{"compound": "glassy Al0.75Si0.19Ba0.06O1.565", "method": "ML-r2SCAN meta-GGA", "remark": "a learned potential made the glass", "total dielectric constant (electronic + ionic)": 8}